Machine-learning estimates, not calculations

With estimated r2SCAN+rVV10, we obtain for cubic MgCu2(111) grown on orthorhombic Gd3NbO7(111) (remark: this method failed a lab check: work of separation) a work of separation of 1.85 J/m^2.

Calculations on P-6m2 ZrTe(10-10) on Fm-3m Co2MnSn(100) with estimated r2SCAN+rVV10 yield a work of separation of 1.87 J/m^2.

Calculations on tetragonal MoO2(101) grown on monoclinic Pt3Si(11-1) with estimated r2SCAN+rVV10 yield a work of separation of 2.59 J/m^2.

Calculations on tetragonal Dy2O2Te(101) grown on TiO2(110) [P42/mnm] with estimated r2SCAN+rVV10 yield a work of separation of 1.26 J/m^2.